These calculated values have been blurred a little, so none is exact

| Crystal | Space group | System | Method | Binding energy when E_F lies at the conduction band's bottom [eV] |
|---|---|---|---|---|
| wurtzite GaN | P63mc | tin in place of one gallium atom beside a phosphorus atom occupying a nitrogen site | approximate HSE06 | 0.04 |